formula; space group; case; functional; result
Sc₄CrMo₃C₈(101) slab; Pnma, #62; -; ML-r2SCAN meta-GGA; adsorption energy of OOH calculated with the r²SCAN functional 1.71 eV
Mo15N16; Cm; (24-1) surface; ML-RPBE; E_ads of CH₃ (RPBE) 0.09 eV
PrO₂Hf(103) slab; P4/mmm, #123; -; ML-RPBE; nitrogen adsorption energy calculated with the RPBE functional -2.34 eV
Bi₂AuTe₄(0001) slab; R-3m, #166; -; ML-r2SCAN meta-GGA; r²SCAN adsorption energy of O 1.96 eV